Estimates for ideal, clean interfaces

When the Mo2C(101)/SnS2(0001) interface is calculated with ML-estimated r2SCAN+rVV10 (remark: this method failed a lab check: work of separation), the W_sep is 2.79 J m⁻².

When Fm-3m Ni(100) on R-3m RbHoSe2(10-14) is calculated with ML-estimated r2SCAN+rVV10 (remark: this method failed a lab check: work of separation), the W_sep is 1.5 J m⁻².